Estimated by a model fitted to DFT

Fm-3m Cu(100) on Pm-3n V3Si(100) by estimated r²SCAN+rVV10 → ideal work of separation (W_sep) 3.55 J m-2
R-3m RbPrSe2(0001) on P-3m1 SrZn2As2(0001) by estimated r²SCAN+rVV10 → ideal work of separation (W_sep) 0.48 J m-2